tetragonal Si6Ru4Pb10O35 (P-4m2, #115) by ML-r²SCAN → CBM effective mass 1.78 m0